Estimates, from a fitted model

# ML-estimated bandgap [eV]; ML-estimated thermal conductivity κ [W/(cm K)]; ML-estimated atomic volume [Å³ per atom]
Mn3Bi2O6 [Cc] | 2.1, 0.0180, 14.10
GdP2C2H7O8 | 6.5, 0.0246, 10.17
Al2PdBr8 | 2.4, 0.0093, 32.1
Tl3CuF5 | 2.7, 0.0085, 18.04
FeO3 | 1.7, 0.056, 14.00
CeBrO | 3.1, 0.0246, 21.3
Ba0.84La0.16B6 | 2.0, 0.179, 11.07
BiSBr0.59Cl0.41 | 1.9, 0.0076, 26.0
FeGaZn1.6Cu0.4O5 [P63/mmc] | 2.3, 0.063, 10.74
In4SnS7 [Pc] | 2.2, 0.0101, 23.6
K3Sm(PS4)2 | 3.0, 0.0085, 26.5
CsNb3(SO6)2 | 3.5, 0.0186, 15.25
Al2HgTe4 | 1.8, 0.0118, 31.3
LaTm0.94Y0.06O3 | 5.6, 0.0213, 14.97
CaBeTe2O7 | 3.4, 0.0255, 12.50
NaI0.2Br0.8 | 6.2, 0.0146, 28.5
Sc2Cu3Si6O18 | 3.7, 0.0412, 11.75
SmMnAs0.8P0.2O | 0.9, 0.0382, 17.80
NaY3GeSe7 | 2.1, 0.0086, 23.7
HgNaSe3Y [Cmcm] | 2.3, 0.0077, 25.9
Ca3Al2As4 | 1.6, 0.0258, 24.1
CrSbTe3 | 0.08, 0.0107, 28.1
NaK3Si3Se8 | 2.8, 0.0078, 28.6
Cs0.6Rb0.4ErTeSe | 2.5, 0.0123, 34.1
Al0.76Ga0.24As0.556Sb0.444 | 1.5, 0.097, 25.2
Cs2.08K1.92HgSe4HO0.5 | 1.8, 0.00380, 32.1
K0.84Rb0.16PbI3 | 2.1, 0.00290, 41.8
KCd4Ga5Te12 | 1.6, 0.0092, 32.0
K2Dy2ZnSn3O11 | 3.9, 0.0234, 13.39
F2 | 6.1, 0.0233, 15.15
ZnWS4 | 2.1, 0.0323, 23.2
Lu0.85Tm0.15SeBr | 2.8, 0.0187, 29.4